crystal  theory  remark  result
glassy Si₁₄.₃Sn₁₃.₆In₄.₂Mg₂.₈O₆₅  ML-r2SCAN+rVV10  a learned potential made the glass  ρ 4.58 g/cm^3
GaN channel with an a-Ge₀.₅Si₀.₅O₁.₂₂N₀.₅₂ dielectric  ML-r2SCAN with hybrid band edges  a learned potential made the glass; this method failed a lab check  conduction-band offset ΔEc (Ge₀.₅Si₀.₅O₁.₂₂N₀.₅₂ relative to GaN) 1.84 eV